Surrogate-model predictions

Q: What does ML-predicted r²SCAN+rVV10 give for a film of tetragonal Pd4S(110) on tetragonal NiF2(101) (remark: this method failed a lab check: work of separation)?
A: The work of separation is 1.04 J m⁻².

Q: What does ML-predicted r²SCAN+rVV10 give for a film of fcc Al(100) on cubic Ir(100)?
A: The work of separation is 6.5 J m⁻².

Task: estimate the ML-predicted r²SCAN+rVV10 result for a film of hexagonal Ru7B3(10-10) on hexagonal TaSi2(10-11).
Answer: work of separation 4.84 J m⁻²

Q: What does ML-predicted r²SCAN+rVV10 give for a film of hexagonal NbSi2(10-10) on CsCl-type YbPd(110)?
A: The work of separation is 2.78 J m⁻².

Q: What does ML-predicted r²SCAN+rVV10 give for a film of hexagonal C(0001) on cubic GaSb(111)B (remark: this method failed a lab check: work of separation)?
A: The work of separation is 0.27 J m⁻².

Q: What does ML-predicted r²SCAN+rVV10 give for a film of cubic Sc3InN(100) on cubic VH2(111)?
A: The work of separation is 2.15 J m⁻².

Q: What does ML-predicted r²SCAN+rVV10 give for a film of orthorhombic Bi2GeO5(110) on tetragonal WO3(001)?
A: The work of separation is 0.34 J m⁻².

Task: estimate the ML-predicted r²SCAN+rVV10 result for a film of β′-TaRu(110) on rhombohedral AgInO2(01-12) (remark: this method failed a lab check: work of separation).
Answer: work of separation 3.25 J m⁻²

Task: estimate the ML-predicted r²SCAN+rVV10 result for Fe(110) on B-terminated AlB2(0001) (remark: this method has passed no lab check, and failed one on pairs that react).
Answer: work of separation 4.35 J m⁻²

Q: What does ML-predicted r²SCAN+rVV10 give for R-3m Ba3Nb2O8(01-12) on P63/mmc LiO(10-10)?
A: The work of separation is 0.96 J m⁻².

Q: What does ML-predicted r²SCAN+rVV10 give for a film of cubic Cu3TaS4(100) on trigonal Pr2O2S(01-11)?
A: The work of separation is 0.88 J m⁻².

Task: estimate the ML-predicted r²SCAN+rVV10 result for a film of tetragonal TaO2(101) on fcc Al(111).
Answer: work of separation 1.95 J m⁻²

Task: estimate the ML-predicted r²SCAN+rVV10 result for a film of α-Pt2Si(112) on trigonal Co2AlSi2(0001).
Answer: work of separation 2.84 J m⁻²

Q: What does ML-predicted r²SCAN+rVV10 give for a film of orthorhombic Y3Ge4(001) on hexagonal MoN(10-11)?
A: The work of separation is 3.07 J m⁻².

Q: What does ML-predicted r²SCAN+rVV10 give for a film of fcc Au(110) on orthorhombic BiF3(101) (remark: this method failed a lab check: work of separation)?
A: The work of separation is 0.49 J m⁻².

Task: estimate the ML-predicted r²SCAN+rVV10 result for a film of tetragonal AgInSe2(110) on cation-ordered rock-salt Li3NbO4(110).
Answer: work of separation 0.6 J m⁻²

Task: estimate the ML-predicted r²SCAN+rVV10 result for a film of hexagonal AuSn(0001) on cubic TiRu(111).
Answer: work of separation 3.95 J m⁻²